FeMn2Si2 (P4/mbm)
functional: ML-DFT (PBEsol)
electron-phonon resistivity at 300 K: 53 μΩ·cm

MgSn (Cmcm)
functional: ML-DFT (r2SCAN)
electron-phonon resistivity at 300 K: 21.0 μΩ·cm